Estimated by a model fitted to DFT

ML-predicted r2SCAN+rVV10 predicts that Ti2O3 (0001) (R-3c) on a LaN (100) (Fm-3m) substrate (remark: this method failed a lab check: work of separation) has a work of separation of 2.2 J/m².
ML-predicted r2SCAN+rVV10 gives RuAl(110) on Ni2Si(101) (Co2Si structure) (remark: this method has passed no lab check, and failed one on pairs that react) a work of separation of 4.2 J/m².
ML-predicted r2SCAN+rVV10 gives Immm Ti3B4(001) on P4/mmm TaRu(111) a work of separation of 4.2 J/m².
ML-predicted r2SCAN+rVV10 predicts that Cmcm TiSi2(010) on P21212 Pd7Se4(100) has a work of separation of 3.3 J/m².
ML-predicted r2SCAN+rVV10 predicts that La (001) on a ZrN (001) substrate (remark: this method has passed no lab check, and failed one on pairs that react) has a work of separation of 1.9 J/m².
ML-predicted r2SCAN+rVV10 predicts that IrGe (001) (Pnma) on a BaSe3 (101) (P-42_1m) substrate (remark: this method failed a lab check: work of separation) has a work of separation of 1 J/m².
ML-predicted r2SCAN+rVV10 gives NbTe2 (20-1) (C2/m) on a ScRh3 (111) (Pm-3m) substrate a work of separation of 1.9 J/m².
ML-predicted r2SCAN+rVV10 gives YGa2 (10-11) (P6/mmm) on a ZrIr3 (100) (Pm-3m) substrate a work of separation of 4.5 J/m².
ML-predicted r2SCAN+rVV10 gives C2/c Ta6S(001) on Pca21 HfO2(110) (remark: this method failed a lab check: work of separation) a work of separation of 2.7 J/m².
ML-predicted r2SCAN+rVV10 predicts that I41md NbAs(103) on R-3c LaCuO3(11-20) has a work of separation of 2.2 J/m².
ML-predicted r2SCAN+rVV10 gives Ti2N (110) (P4_2/mnm) on a Cd (0001) (P6_3/mmc) substrate a work of separation of 2.7 J/m².
ML-predicted r2SCAN+rVV10 predicts that ScB2 (10-11) (P6/mmm) on a NdPt2 (110) (Fd-3m) substrate has a work of separation of 3.2 J/m².
ML-predicted r2SCAN+rVV10 gives HfRu (110) (Pm-3m) on a RuB2 (110) (Pmmn) substrate a work of separation of 5 J/m².
ML-predicted r2SCAN+rVV10 predicts that Cu3Au (100) (Pm-3m) on a CuAu (110) (P4/mmm) substrate has a work of separation of 3.5 J/m².
ML-predicted r2SCAN+rVV10 predicts that ZrSi2 (001) (Cmcm) on a NdCd (110) (Pm-3m) substrate has a work of separation of 2.2 J/m².
ML-predicted r2SCAN+rVV10 predicts that Ir (001) on an YB2 (10−11) substrate (remark: this method has passed no lab check, and failed one on pairs that react) has a work of separation of 4.5 J/m².
ML-predicted r2SCAN+rVV10 predicts that Zr (0001) on an YOF (0001) substrate (remark: this method failed a lab check: a work of adhesion's change between two substrates) has a work of separation of 0.8 J/m².
ML-predicted r2SCAN+rVV10 predicts that Co2MnGa (110) (Fm-3m) on a Pd4Se (100) (P-42_1c) substrate has a work of separation of 3.9 J/m².
ML-predicted r2SCAN+rVV10 predicts that Pm-3m Ti3AlC(111) on Fm-3m Au(110) has a work of separation of 3.7 J/m².
ML-predicted r2SCAN+rVV10 gives Zr3Si (100) (P4_2/n) on a TbMg (100) (Pm-3m) substrate a work of separation of 2.7 J/m².
ML-predicted r2SCAN+rVV10 predicts that Cr2AlC (0001) (P6_3/mmc) on a TiTc (111) (Pm-3m) substrate has a work of separation of 4.8 J/m².
ML-predicted r2SCAN+rVV10 gives NbRh3 (100) (Pm-3m) on a PdAs2 (110) (Pa-3) substrate a work of separation of 3.2 J/m².
ML-predicted r2SCAN+rVV10 predicts that LiI (111) (Fm-3m) on a Rb2PtCl6 (111) (Fm-3m) substrate has a work of separation of 0.4 J/m².
ML-predicted r2SCAN+rVV10 predicts that Cs2GeF6 (111) (Fm-3m) on a MgI2 (0001) (P-3m1) substrate has a work of separation of 0.2 J/m².
ML-predicted r2SCAN+rVV10 predicts that Mo2B (211) (I4/mcm) on a Th (100) (Fm-3m) substrate has a work of separation of 3.5 J/m².
ML-predicted r2SCAN+rVV10 gives Fm-3m Co2FeSi(110) on I41/amd YSi2(103) a work of separation of 2.9 J/m².
ML-predicted r2SCAN+rVV10 predicts that Ir (111) (Fm-3m) on a Bi2Ir2O7 (111) (Fd-3m) substrate has a work of separation of 2.9 J/m².
ML-predicted r2SCAN+rVV10 predicts that ZrAl3 (101) (I4/mmm) on a Ti2AlN (0001) (P6_3/mmc) substrate has a work of separation of 3.7 J/m².
ML-predicted r2SCAN+rVV10 predicts that PtIn2 (110) (Fm-3m) on a NbAu2 (10-11) (P6/mmm) substrate has a work of separation of 2.6 J/m².
ML-predicted r2SCAN+rVV10 predicts that Be (10-10) (P6_3/mmc) on a Ta (110) (Im-3m) substrate has a work of separation of 4.7 J/m².
ML-predicted r2SCAN+rVV10 predicts that Nb (111) (Im-3m) on a V3S (101) (I-42m) substrate has a work of separation of 4.1 J/m².
ML-predicted r2SCAN+rVV10 predicts that R-3m B6O(10-11) on Fm-3m PbS(100) has a work of separation of 2.1 J/m².